ML-r²SCAN gives the (1 2 1) surface of LiBiO$_2$ (space group Ibam) an ionisation energy of 5.04 eV.
ML-r²SCAN with hybrid band edges predicts that amorphous Hf0.6Ca0.4O1.6 on 4H-SiC (remark: a learned potential made the glass; this method failed a lab check) has a conduction-band offset ΔE$_c$ (Hf$_{0.6}$Ca$_{0.4}$O$_{1.6}$ relative to 4H-SiC) of 0.50 eV.
ML-r²SCAN+rVV10 predicts that Cs$_3$Na$_3$Po$_3$TeBr$_{22}$ (space group P$\bar{1}$) has an electron effective mass m* of 1.66 m_0.
ML-r²SCAN+rVV10 predicts that CsAgF$_2$ (space group Cmcm) (remark: without LO-TO splitting) has an ω$_{max}$(Γ) of 347 cm^-1.
ML-r²SCAN predicts that amorphous Si40La32Y28 oxynitride with 18% N (remark: a learned potential made the glass) has an estimated electronic band gap taking tail states into account of 3.44 eV.
ML-r²SCAN+rVV10 gives amorphous P58Nb31La11 oxide (remark: a learned potential made the glass) a ρ of 3.59 g/cm³.
ML-HSE predicts that BaNa$_8$Sr$_7$Sc$_8$F$_{48}$ (space group I$\bar{4}$2m) has an estimated energy gap of 8.82 eV.
ML-r²SCAN gives LaRh6GeSb3 (space group P-6m2) a B$_0$ of 171 GPa.
ML-r²SCAN predicts that CsFrAgPO$_4$ (space group Pnma) has a B$_0$ of 30.2 GPa.
ML-r²SCAN gives V$_{As}^{0}$ in NaAsS$_2$ (space group R$\bar{3}$) (As-rich growth conditions) an E$_{form}$ of 1.96 eV.
ML-r²SCAN+U and HSE06 gives Ba$_2$Fe(BO$_3$)$_2$ (space group P$\bar{1}$) an ε(0) of 12.0.
ML-r²SCAN+rVV10 predicts that the (10-2) surface of Rb3KCu2Sb2 (space group Pm) has an ionisation energy of 2.12 eV.